At the ML-r2SCAN+U level, the (33-1) NiAs2O6·4H2O surface (#15) shows a γ_surf of 0.42 J/m².
At the ML-DFT-r2SCAN level, Ru3FeLa4P4O4 (#111) shows a bulk modulus B_0 of 107 GPa.
According to ML-DFT-r2SCAN, BeOs on amorphous Al2O3 (remark: a learned potential made the glass; this method failed a lab check) has a gate electrode EWF of 4.15 eV.
According to ML-r2SCAN+rVV10 with HSE06 band edges, a Ga(010) contact to ML HfSe2 (remark: this method failed a lab check) has a Schottky barrier to the conduction band of 0.22 eV.